# A fitted model's guesses for materials that may not exist

## C18H18AuBr6CsO2S6 (#2)
ML-r²SCAN+rVV10 results
bulk modulus: 12.1 GPa

## Pt3Y (#221)
ML-r2SCAN results
bulk modulus: 188 GPa